Estimated by a model fitted to DFT

{"formula": "Ca2Si (011) (Pnma) on a PbF2 (111) (Fm-3m) substrate", "xc": "ML-r2SCAN+rVV10", "work of separation W_sep [J m-2]": 1.4}
{"formula": "Cr3C2 (001) (Pnma) on an AgAuF4 (110) (I4/mcm) substrate", "xc": "ML-r2SCAN+rVV10", "remark": "this method failed a lab check: work of separation", "work of separation W_sep [J m-2]": 3.11}